At the ML-r2SCAN meta-GGA level, BaMg2Au4 [I4/mcm] shows an absorption cross section per unit volume of a small sphere in water from 700 to 1350 nm of 6.31 μm²/μm³.
At the ML-r2SCAN meta-GGA level, Sn5BP4 [I4/m] shows a reflectivity at 633 nm of 61.7 %.
According to ML-r2SCAN meta-GGA, Ba6CoIr2Pd [#82] has a modulus of hydrostatic compression of 26 GPa.
At the ML-r2SCAN+rVV10 level, a trigonal Si3N4(10-10)/InAs(110) junction shows an interfacial dipole energy of 0.53 eV.